* copper beryllium tin sulfide (Cu<sub>2</sub>BeSnS<sub>4</sub>) (space group I-42m), Al replacing Be (Al<sub>Be</sub>): ML-r2SCAN with HSE06 band edges (remark: further charges may be stable) (+/0) defect level above the top of the valence band 1.1 eV
* cubic RbCuF<sub>3</sub>, S replacing F (S<sub>F</sub>): ML-HSE06 (remark: further charges may be stable) (+/0) defect level above the top of the valence band 1.2 eV